Estimates, from a fitted model

# ML-estimated enthalpy of formation [eV per atom]; ML-estimated bulk modulus K [GPa]; ML-estimated volume per atom [Å³]; ML-estimated Debye temperature θ_D [kelvin]
SrNdO3: -3.25 107 15.97 370
MgPtF6: -2.36 31.5 12.26 324
Sb3O: -0.51 48.4 23.7 214
Yb3Ni11: -0.30 149 13.52 318
Co2S3: -0.53 104 14.78 454
FeBF6: -2.76 15.6 12.53 344
P2Se2O11 (P2_1/c, No. 14): -1.44 45.2 12.49 424
Ni4Pt: -0.08 203 11.84 377
Si0.7Sn0.3: 0.05 76 23.7 394
AgAsSe: -0.09 47.5 23.9 168
TiAu0.9099Cu0.0581: -0.40 149 16.77 278
Nd4Y2O9: -3.79 138 16.06 393
Cr1.21Te1.85Pd0.15: -0.39 51 24.2 201
Nd2As2O2: -2.47 98 18.79 317
RbCuF3: -2.39 48.5 14.40 303
Li1.51In0.49 (Fd-3m, No. 227): -0.25 25.8 18.60 259
Ce2Pm2Pb2O11: -2.82 145 13.96 359
TaAu3: -0.08 192 16.83 218
LaCl3O10: -0.79 34.9 14.40 279
Co0.8415Ni0.1485Ta3S6: -1.12 94 17.25 306
YbZn3: -0.33 64 18.81 264
Cs4Sm3Hg2I8Cl9: -1.78 13.2 38.4 110
Sr2K3TaO6: -2.72 66 16.78 347
Co2MnAs: -0.25 182 12.09 385